Machine-learning estimates, not calculations

At the surrogate r2SCAN+rVV10 level, the Bi(0001)/SrIn₂P₂(101̄0) interface (remark: this method failed a lab check: work of separation) shows a W_sep of 0.4 J/m^2.